- interface of Zn0.25Mg0.75S0.4375Te0.5625 with GaAs0.4375Sb0.5625 on InP(001): ML-HSE06+SOC (remark: this method failed a lab check) barrier height for holes going from Zn0.25Mg0.75S0.4375Te0.5625 to GaAs0.4375Sb0.5625 -1.2 eV
- Y4Bi9Sb3Te24 in R3m, no. 160: ML-HSE predicted band-gap energy 1.0 eV
- Cd2In3As3Pb3O17 in P3m1, (0001) surface, from the bulk band edges: ML-HSE IP 6.8 eV
- cobalt aluminide (110)/lead fluoride (110): ML-r2SCAN+rVV10 (remark: this method failed a lab check) interfacial work of separation 0.8 J m-2
- CdInAlSe4 in I-4, no. 82: ML-r2SCAN+rVV10 average linear thermal expansivity at room temperature 7 ppm/°C
- amorphous Ni40Fe27B17Zr16: ML-r²SCAN (remark: a learned potential made the glass) mass density (ρ) 7.7 g cm⁻³
- Pd4Tl3 in C2/c, no. 15: ML-HSE predicted band-gap energy 0.0 eV
- neodymium gallate (001) [Pnma] with a Ti2AlC(0001) [P63/mmc] overlayer: ML-r2SCAN+rVV10 with HSE06 band edges (remark: this method failed a lab check; 4f levels left out) Schottky barrier height for electrons 1.5 eV
- AgGaAlP5 in I-4, no. 82: ML-r²SCAN conduction-band effective mass 0.5 m_e
- Ti4Au5C3 in P-3m1, no. 164, (10-12)-oriented surface: ML-r²SCAN work function 4.3 eV
- PdBi2O4 in Pa-3, no. 205: ML-r²SCAN static dielectric constant 25
- double perovskite La2ZnMnO6: ML-r2SCAN+U conduction-band effective mass 1.5 m_e
- Tb2Sc2WO9 in Pnma, no. 62: ML-r2SCAN+U and HSE06 static dielectric constant 27
- interface of gallium antimonide with InAs0.0625P0.4375Sb0.5 on Al0.1875Ga0.8125Sb(110): ML-HSE06+SOC (remark: this method failed a lab check) barrier height for holes going from GaSb to InAs0.0625P0.4375Sb0.5 0.3 eV
- ZrPdAl in Immm, no. 71: ML-r²SCAN formation energy from the elements -0.8 eV per atom
- AlInAs2(100) [P-4m2] [zincblende (110)] with a MgPSe3(0001) [R-3] overlayer: ML-r2SCAN+rVV10 with HSE06 band edges barrier height for holes going from MgPSe3 to AlInAs2 -1.4 eV